# Approximate values from a learned model for real and hypothetical materials (not calculations)

ML-r2SCAN and r2SCAN+rVV10 run on tetragonal Zn₅Cu₄Si₅Ni₆Te₂₀ (space group P4̄) finished: electronic permittivity = 14.1
ML-r²SCAN run on monoclinic BaSn(PO₄)₂ (space group C2/c) finished: electron effective mass = 0.67 m_e